Surrogate-model predictions for known or invented materials:

Pu2ZnAl3 (P63/mmc) / ML-DFT (r2SCAN) / predicted band gap: 0.00 eV
Si17.2Ti14.1Mg3.1O65.6 glass / ML-hybrid DFT (HSE06) (remark: a learned potential made the glass) / predicted gap with tail states: 4.37 eV